Surrogate-model predictions for possibly hypothetical materials

ML-RPBE predicts that the (010) surface plane of RbV8Te14S2 (space group #25) has a DFT-RPBE adsorption energy E_ads of N of 1.63 eV. ML-r2SCAN+rVV10 predicts that F-43m SiC(111)B on I-42d SiO2(001) (remark: this method failed a lab check) has a W_sep of 2.86 J/m². ML-r2SCAN with HSE06 band edges predicts that Ca on In's site in CaIn2S4 (space group Pnma) (in the growth that favours it most) (remark: further charges may be stable) has a defect formation energy E^f for a mid-gap Fermi level of 0.47 eV. ML-r²SCAN predicts that a V3Mn electrode on a-ZrO2 (remark: a learned potential made the glass) has a work per unit area to separate the interface without relaxation of 3.65 J/m².